ML estimates for known or invented materials:

With ML-r2SCAN+rVV10, we obtain for Al3Sc(111) on MoSi2(101) (molybdenum disilicide structure) (remark: this method failed a lab check) a W_sep of 2.77 J/m2.

With ML-r²SCAN, we obtain for Mg66W34 amorphous alloy (remark: a learned potential made the glass; the modulus is about 15% above a fully relaxed glass's) a modulus of elasticity of 70 GPa.

With ML-r²SCAN, we obtain for Ca2O(OH)2 in C2/m an electron band mass of 0.55 m_e.

Calculations on a (111)-oriented Zr5AlSi4 surface in P4/m, #83 with ML-r2SCAN+rVV10 yield a surface energy σ of 2.14 J/m2.

Calculations on a (20-25)-oriented TlNaCa2O4 surface in R-3m, #166 with ML-r²SCAN yield a VBM depth below vacuum of 4.50 eV.

With ML-r²SCAN, we obtain for Y2SeF in P2/m, #10 a plasma frequency ωp of 2.08 eV.

With ML-HSE06+SOC, we obtain for the In0.6875Ga0.3125As0.5625Sb0.4375–In0.1875Al0.1875Ga0.625As0.4375P0.5625 heterointerface, (001) orientation, at the in-plane lattice constant of Al0.5625Ga0.4375Sb (remark: this method failed a lab check) a valence band step from In0.1875Al0.1875Ga0.625As0.4375P0.5625 to In0.6875Ga0.3125As0.5625Sb0.4375 of 0.21 eV.

With ML-r2SCAN+rVV10 with HSE06 band edges, we obtain for v_Sb in GaSbS in C2/m, #12 (remark: further charges may be stable) a transition level ε(0/−1) measured from the VBM of 0.49 eV.

With ML-r2SCAN and r2SCAN+rVV10, we obtain for RbAsSeS5 in Pmn21, #31 a high-frequency dielectric constant ε∞ of 4.75.

Calculations on P63/mmc MoS2(0001) on Fd-3m C(110), fit 2 with ML-r2SCAN+rVV10 (remark: this method failed a lab check) yield a W_sep of 0.35 J/m2.

Calculations on C24H26N4O14 in P-1, #2 with ML-evGW0 yield an estimated band-gap energy of 5.26 eV.

With ML-r2SCAN with HSE06 band edges, we obtain for Cl_O in Lu2WO6 in P212121, #19 (remark: further charges may be stable) a transition level ε(+1/0) measured from the VBM of 3.91 eV.

Calculations on Ca2Pt(OH)6 in R-3, #148 with ML-r2SCAN+rVV10 yield an effective mass of holes of 4.6 m_e.

With ML-r2SCAN+U, we obtain for CaLaGd2Cu2NbO10 in P-1, #2 a modulus of elasticity in shear of 68 GPa.

With ML-r2SCAN+rVV10, we obtain for Ge3Te8S3 in P4/m a modulus of elasticity in shear of 9.7 GPa.

With ML-r²SCAN, we obtain for CoRh4Pt5 in Pmmm, #47 an estimated band-gap energy of 0.00 eV.

With ML-r2SCAN+rVV10, we obtain for a (10-11)-oriented InSnSb2 surface in R-3m, #166 a workfunction of 4.44 eV.

With ML-r2SCAN+rVV10 with HSE06 band edges, we obtain for BaO-terminated BaSnO3(001) (cubic perovskite type) covered by Ir(001) a Schottky barrier height for electrons of -0.04 eV.

Calculations on a (114)-oriented MnPd7 surface in I4/mmm, #139 with ML-RPBE yield a ΔE_O (RPBE) of 0.98 eV.

Calculations on Ti5Si3N in P63/mcm, #193 with ML-r²SCAN yield a modulus of elasticity in shear of 131 GPa.

With ML-r²SCAN, we obtain for amorphous 46.2HfO2–42.1GeO2–9.2TiO2–2.6Bi2O3 (mol%) (remark: a learned potential made the glass) an ε(0) of 13.8.

Calculations on N_O in GaVO4 in I41/a, #88 with ML-HSE (remark: further charges may be stable) yield a transition level ε(+1/0) measured from the VBM of 1.55 eV.

With ML-r2SCAN+rVV10, we obtain for YTaSn5N10 in Pc an estimated band-gap energy of 0.95 eV.

With ML-DD-r2SCANH with spin-orbit coupling, we obtain for ScAlTe3 in Cmc21, #36 an estimated band-gap energy of 1.45 eV.